Predictions of a model fitted to DFT for materials that may not exist.

We ran ML-r²SCAN on RbGd4PtO8 [R-3] and found that its energy of formation is -2.87 eV per atom. When Na2RuMnGa4 [P4/mmm] is calculated with ML-PBEsol, the energy of formation is -0.07 eV per atom.